crystal & symmetry & system & theory & remark & trap level Et − Ev (0/+1) [eV] \\
\hline
rock salt AlN & - & substitutional Au on the Al site & ML-r²SCAN with HSE06 band edges & further charges may be stable & 1.35 \\
Cd3MgO4 & Pmn21 & interstitial Cd & ML-HSE06 & further charges may be stable & 1.85 \\
N3YZn3 & P6_3/mmc, #194 & substitutional O on the N site & ML-HSE06 & further charges may be stable & 1.86 \\
La2O9Se3 & Pnma, #62 & substitutional N on the O site & ML-DD-RSH-CAM & further charges may be stable & 2.40 \\
WS2 & P63/mmc & Br on S's site & ML-r²SCAN+rVV10 with HSE06 band edges & further charges may be stable & 1.19 \\
S5SeSr6 & C2/m, #12 & substitutional O on the S site & ML-r²SCAN+rVV10 with HSE06 band edges & further charges may be stable & 0.10 \\
ordered Mg0.75Zn0.25O & Pm-3m, #221 & substitutional N on the O site & ML-HSE06 & further charges may be stable & 0.55 \\
CaCdTe2 & P-421m & Te on Ca's site & ML-DD-RSH-CAM & further charges may be stable & 0.59 \\
Ga2HfN5Ta & Pmc2_1, #26 & substitutional S on the N site & ML-HSE06 & further charges may be stable & 2.29 \\
CdTe & F-43m & In on Cd's site & ML-r²SCAN+rVV10 with HSE06 band edges & further charges may be stable & 1.56 \\
AsMgPSn & Cc, #9 & substitutional Cr on the As site & ML-r²SCAN with HSE06 band edges & further charges may be stable & 0.29 \\
YAlN2 & Pmc21 & interstitial Al & ML-HSE06 & further charges may be stable & 2.97 \\
AsGe2Mg2P3 & P3_112, #151 & missing Ge atom & ML-r²SCAN with HSE06 band edges & further charges may be stable & 0.39 \\
PdSe2S5 & P2/m & interstitial H & ML-r²SCAN+rVV10 with HSE06 band edges & further charges may be stable & 0.70 \\
HgS & P3_221, #154 & S-on-Hg antisite & ML-DD-RSH-CAM & further charges may be stable & 0.92 \\
Hf2N2S & P-3m1, #164 & substitutional C on the N site & ML-HSE06 & further charges may be stable & 0.19 \\
LaO3Sc & R-3c, #167 & Sc-on-La antisite & ML-r²SCAN with HSE06 band edges & further charges may be stable & 0.68 \\
AsGeSe & Pnna, #52 & substitutional Cl on the Se site & ML-r²SCAN+rVV10 with HSE06 band edges & further charges may be stable & 1.52 \\
RbTlSe3 & P21/c & Hg on Se's site & ML-DD-RSH-CAM & further charges may be stable & 0.80 \\
GeO2 & P4_2/mnm, #136 & interstitial H atom & ML-r²SCAN with HSE06 band edges & further charges may be stable & 3.71 \\
Cs2Cr3Se4 & Cm & Se on Cr's site & ML-r²SCAN+rVV10 with HSE06 band edges & further charges may be stable & 0.42 \\
Cs2LiScF6 & P-31m & N on F's site & ML-HSE06 & further charges may be stable & 2.78 \\
Ag3Li2O6Pu & C2/m, #12 & Ag self-interstitial & ML-HSE06 & further charges may be stable & 1.49 \\
Mg5CdS6 & C2/m & In on Cd's site & ML-r²SCAN with HSE06 band edges & further charges may be stable & 2.51 \\
BaGeS4Si & P2_1/m, #11 & substitutional Y on the Ge site & ML-r²SCAN+rVV10 with HSE06 band edges & further charges may be stable & 2.74 \\
Ge4Se9 & Pca21 & F on Se's site & ML-r²SCAN+rVV10 with HSE06 band edges & further charges may be stable & 1.04 \\
ordered Mg0.4Cd0.6Se & I-4m2, #119 & substitutional Lu on the Cd site & ML-r²SCAN+rVV10 with HSE06 band edges & further charges may be stable & 2.22 \\
Bi8O24Sr7 & P1, #1 & interstitial H atom & ML-r²SCAN with HSE06 band edges & further charges may be stable & 1.24 \\
Cu2CdSnS4 & I-42m & Dy on Sn's site & ML-r²SCAN with HSE06 band edges & further charges may be stable; 4f levels left out & 0.06 \\
LiPrO2 & P21/c & Fe on Li's site & ML-DD-RSH-CAM & further charges may be stable; 4f levels left out & 4.77 \\
AgVO3·H2O & Pnma & Mo on V's site & ML-DD-RSH-CAM & further charges may be stable & 2.88 \\
BaCuScSe3 & Cmcm & Se vacancy & ML-DD-RSH-CAM & further charges may be stable & 1.43 \\